compound & space group & case & theory & remark & result \\
\hline
CdTe & P6₃mc & O substituting for Te & an ML model of the study of a defect (r2SCAN+rVV10, against HSE06's band edges) & further charges may be stable & defect formation energy for a midgap Fermi level, minimized over the allowed atomic chemical potentials 1.31 eV \\
CaLa₂O₄ & C2/m & (101̄) slab, from the bulk band edges & ML-r2SCAN+rVV10 & - & ionization potential (IP) 4.83 eV \\